Learned estimates of DFT results for possibly hypothetical materials (not simulated directly)

* LaRh₂Cu₄ (I4/mmm, #139): ML-r2SCAN permittivity at 633 nm (ε2) 20.0
* Zr₆CuGa₂ (P-62m, #189): ML-r2SCAN permittivity at 633 nm (ε2) 22.5
* ScTi2Zn6Ir4 (I4/mmm): ML-r2SCAN permittivity at 633 nm (ε2) 22.3
* Y2Pd3GaAl4 (P-4m2): ML-r2SCAN permittivity at 633 nm (ε2) 11.5
* Sc2CoPd (P4/mmm): ML-r2SCAN permittivity at 633 nm (ε2) 13.4
* La8MgBi2 (I-4m2): ML-r2SCAN permittivity at 633 nm (ε2) 18.6
* Sr2Fe3 (Cmce): ML-r2SCAN permittivity at 633 nm (ε2) 14.6
* Pd3Rh2Zn2 (C2/m): ML-r2SCAN permittivity at 633 nm (ε2) 24.3